Estimates, from a fitted model

Columns: ML-estimated index n; ML-estimated band-gap energy [electron volts]; ML-estimated enthalpy of formation ΔH_f [eV/atom]; ML-estimated Debye temperature θ_D [K]
Br2Fe2O4Ba3 is 2.04, 2.16, -2.4, 256
Rb1.7Na0.3Mg2S3O12 is 1.53, 7.63, -2.2, 412
Ba8Ge3PdO16 is 1.90, 2.37, -2.6, 308